| formula | symmetry | functional | remark | result |
|---|---|---|---|---|
| Y5Al2Te2 | Cmce | ML-r2SCAN+rVV10 | - | plasma frequency 1.61 eV |
| amorphous In52Ti25Sb23 oxide | - | ML-r2SCAN+rVV10 | a learned potential made the glass | modulus of elasticity 109 GPa |
| a-In–Ge–Zn–O (26.3 at.% In, 8.3 at.% Ge, 4.7 at.% Zn and 60.7 at.% O) | - | ML-r2SCAN+rVV10 | a learned potential made the glass | density (d) 6.28 g cm⁻³ |
| MgCa2V2O8(01-12) surface | R-3 | ML-r2SCAN+U | - | surface energy σ 0.83 J/m^2 |